Na3Al37V2Cr2 [Pmmm] was studied in ML-r²SCAN, where its intrinsic resistivity at 300 K equals 40.2 μΩ-cm.
Within ML-r²SCAN, Ta<sub>3</sub>CoOs<sub>2</sub>C [#65] is found to have an intrinsic resistivity at 300 K of 62 μΩ-cm.